Surrogate-model predictions

According to ML-r2SCAN, N on Si moving with a neighbouring V_Si with charge +2 in silicon has an activation energy for migration of 2.77 eV.
At the estimated r2SCAN level, O-site P with an adjacent O vacancy, q = -1 in Al2O3 (θ-phase) shows a migration barrier of 4.38 eV.
At the ML-predicted HSE06 level, barium in place of one carbon atom paired with a F_i interstitial in 4H-SiC (P63mc) (remark: shallow levels aren't counted) shows a transition level above valence band (+2/+1) of 0.55 eV.
At the ML-predicted HSE06 level, the Ca_Ga-Te_N pair in wurtzite GaN (remark: shallow levels aren't counted) shows a ε(+1/0) above the valence band maximum of 0.93 eV.
According to ML-estimated HSE06, the Li_Hf substitutional defect immediately neighbouring F on the O sublattice in monoclinic HfO2 (remark: shallow levels aren't counted) has a ε(+2/+1) − E_V of 0.28 eV.
According to surrogate HSE06, As substituting for C paired with a single Co atom replacing C at nearest-neighbour distance in diamond has a binding energy (positive if they attract) (As_C(0) + Co_C(-1) → As_C–Co_C(-1)) of 1.74 eV.
At the ML-estimated HSE06 level, the C_O-Na_Zn complex in wurtzite ZnO (P63mc) shows a binding energy at E_F = the valence band's top of 4 eV.
According to ML-predicted HSE06, the O vacancy next to interstitial Cr in alpha-quartz SiO2 has a charge-conserving binding energy for v_O(0) + Cr_i(-1) → v_O–Cr_i(-1) of 1.37 eV.
At the ML-estimated HSE06 level, one Ga atom in place of a host O atom and Nb on the In sublattice side by side in bixbyite In2O3 (Ia-3) shows a charge-conserving binding energy for Ga_O(+5) + Nb_In(+2) → Ga_O–Nb_In(+7) of -2.23 eV.
At the estimated HSE06 level, the Sb_Si-H_i pair in zircon, ZrSiO4 (remark: shallow levels aren't counted) shows a +2/0 thermodynamic level (from VBM) of 3.73 eV.
At the ML-estimated HSE06 level, Cd substituting for Si paired with Sr at a Si site in hafnon, HfSiO4 shows a complex binding energy for total charge -2 of 0.65 eV.
According to ML-estimated HSE06, Nb on Cd's site next to interstitial Ni in zinc-blende CdTe has a binding energy of the neutral pair of 0.19 eV.
At the ML-predicted HSE06 level, Cd on the B site next to a missing B atom in cubic BN shows a E_B (neutral) of 2.55 eV.
According to ML-estimated HSE06, Ga substituting for Zr and the Cu-on-Zr substitution side by side in monoclinic ZrO2 has an energy gain upon Cu_Zr(+1) + Ga_Zr(0) → Cu_Zr–Ga_Zr(+1) of 1.1 eV.
According to ML-predicted HSE06, the first-neighbour pair formed by the Si_Hf substitutional defect and Fe on the Hf sublattice in HfZrO4 (Pc) (an ordered alloy) has a binding energy (Fermi level at mid-gap) of 0.26 eV.
At the ML-predicted r2SCAN level, the -1 state of substitutional Mo on the Ca sublattice diffusing with a Ca vacancy in CaF2 (Fm-3m) (fluorite-type) shows a long-range migration barrier of 2.62 eV.
At the estimated HSE06 level, one La atom in place of a host Al atom and In on the Al sublattice side by side in wurtzite AlN (remark: shallow levels aren't counted) shows a +2/+1 level relative to the VBM of 0.05 eV.
According to surrogate HSE06, Mn_i in the +3 charge state in MgO (rock-salt) has a kinetic barrier to long-range diffusion of 0.96 eV.
According to surrogate HSE, the complex formed by a vanadium interstitial defect and a vacancy on the O sublattice in hexagonal La₂O₃ has a binding energy of the complex (energy released on pairing) for neutral defects of 0.77 eV.
According to ML-predicted HSE06, substitutional zinc on the germanium sublattice paired with zinc at a germanium site in germanium has an association energy for Zn_Ge(-2) + Zn_Ge(-2) + 3 h⁺ → Zn_Ge–Zn_Ge(-1) of -0.11 eV.
At the estimated HSE06 level, S on Ge's site next to Sn on Ge's site in SiGe, ordered as zinc blende (the real alloy is random) shows a binding energy (positive if they attract) (S_Ge(+1) + Sn_Ge(0) → S_Ge–Sn_Ge(+1)) of 0.11 eV.
According to ML-HSE06, the Re_Ga-O_i complex in beta-Ga2O3 (remark: shallow levels aren't counted) has a transition level below conduction band (+2/+1) of 2.05 eV.